Estimated by a model fitted to DFT

| formula | space group | case | method | remark | result |
|---|---|---|---|---|---|
| theta-aluminum(III) oxide | - | S–F complex (S_{O}–F_{i}) | ML-predicted HSE06 | shallow levels aren't counted | transition level ε(2+/+) measured from the VBM 0.92 eV |
| polar orthorhombic hafnium(IV) oxide | Pca21 | Cu–Mn complex (Cu_{Hf}–Mn_{i}) | ML-HSE06 | shallow levels aren't counted | transition level ε(3-/4-) measured from the VBM 5.26 eV |
| 4H-carborundum | - | Sb–vacancy complex (Sb_{Si}–V_{Si}) | surrogate HSE06 | shallow levels aren't counted | transition level ε(+/0) measured from the VBM 0.76 eV |
| wurtzite GaN | P63mc | C on N's site next to Ca on Ga's site | ML-HSE06 | shallow levels aren't counted | transition level ε(4+/2+) measured from the VBM 0.62 eV |